## monoclinic Y$_{6}$GeSb$_{2}$ (C2/m, monoclinic)
ML-r²SCAN+rVV10 results
C44: 45.6 GPa

## monoclinic La$_{5}$Co$_{2}$O$_{12}$ (C2, monoclinic), at T = 300 K
ML-r²SCAN+U results
κ$_{ph}$: 4.0 W/(m K)